Q: What does ML-r2SCAN meta-GGA give for monoclinic TaYF₄ (space group P2₁, no. 4) (remark: without LO-TO splitting)?
A: The top optical phonon is 509 cm⁻¹.

Task: estimate the ML-r2SCAN meta-GGA result for Cd3Ge3As8P20 (space group Cm) (remark: without LO-TO splitting).
Answer: top optical phonon 457 cm⁻¹

Task: estimate the ML-r2SCAN meta-GGA result for tetragonal Nb₂TaBa₄O₁₀ (space group I4/mmm, no. 139) (remark: without LO-TO splitting).
Answer: top optical phonon 699 cm⁻¹

Q: What does ML-r2SCAN meta-GGA give for rhombohedral InNaTe₂ (space group R3̄m, no. 166) (remark: without LO-TO splitting)?
A: The top optical phonon is 170 cm⁻¹.

Task: estimate the ML-HSE06 hybrid DFT result for monoclinic ZrMgSm₂O₆ (space group P2₁/c, no. 14) (remark: without LO-TO splitting).
Answer: top optical phonon 684 cm⁻¹

Task: estimate the ML-r2SCAN meta-GGA result for hexagonal InFeCe₃S₇ (space group P6₃, no. 173) (remark: without LO-TO splitting).
Answer: top optical phonon 350 cm⁻¹

Task: estimate the ML-r2SCAN meta-GGA result for orthorhombic Zr₃O₃N₂ (space group Cmc2₁, no. 36) (remark: without LO-TO splitting).
Answer: top optical phonon 779 cm⁻¹

Task: estimate the ML-r2SCAN+U+rVV10 result for monoclinic PtV₂Rb₂CsBr₁₁ (space group C2/m, no. 12) (remark: without LO-TO splitting).
Answer: top optical phonon 283 cm⁻¹

Task: estimate the ML-r2SCAN+rVV10 result for triclinic SnCa₂K₆Te₆ (space group P1, no. 1) (remark: without LO-TO splitting).
Answer: top optical phonon 187 cm⁻¹

Task: estimate the ML-r2SCAN meta-GGA result for trigonal Pt₆Ni₁₉Ta₂ (space group P3̄m1, no. 164) (remark: without LO-TO splitting).
Answer: top optical phonon 299 cm⁻¹

Q: What does ML-HSEsol give for rhombohedral Zr₂CeNa₂Ba₂TeO₁₂ (space group R3̄, no. 148) (remark: without LO-TO splitting)?
A: The top optical phonon is 794 cm⁻¹.

Q: What does ML-r2SCAN meta-GGA give for orthorhombic Mg₂Sr₂Si₂TeO₁₀ (space group Imm2, no. 44) (remark: without LO-TO splitting)?
A: The top optical phonon is 1007 cm⁻¹.

Q: What does ML-r2SCAN+rVV10 give for tetragonal Zn₂As (space group I4/mmm, no. 139) (remark: without LO-TO splitting)?
A: The top optical phonon is 215 cm⁻¹.

Task: estimate the ML-r2SCAN meta-GGA result for monoclinic RuY₂Si (space group P2₁/m, no. 11) (remark: without LO-TO splitting).
Answer: top optical phonon 318 cm⁻¹

Task: estimate the ML-r2SCAN meta-GGA result for monoclinic Y₃Sr₂H₄Cl₃F₁₄ (space group P2₁/c, no. 14) (remark: without LO-TO splitting).
Answer: top optical phonon 3208 cm⁻¹

Task: estimate the ML-r2SCAN+rVV10 result for Ba3ZnSe4 (space group Pmn21) (remark: without LO-TO splitting).
Answer: top optical phonon 196 cm⁻¹